Estimated by a model fitted to DFT

wurtzite GaN (P63mc), complex of interstitial O and As substituting for N at nearest-neighbour separation by surrogate HSE06 → binding energy of the -2 complex 0.2 eV
ferroelectric orthorhombic HfO2, Be at an interstitial site and the Sr_Hf substitutional defect side by side by surrogate HSE06 → binding energy of the +2 complex 0.35 eV
4H-SiC, interstitial C atom and a single Na interstitial side by side by ML-predicted HSE06 → defect-pair binding energy for C_i(-1) + Na_i(+1) → C_i–Na_i(0) 1.39 eV
α-quartz SiO2, nearest-neighbor pair of a Li atom at an interstitial site and interstitial C by ML-HSE06 → charge-conserving binding energy for C_i(-2) + Li_i(+1) → C_i–Li_i(-1) 3.64 eV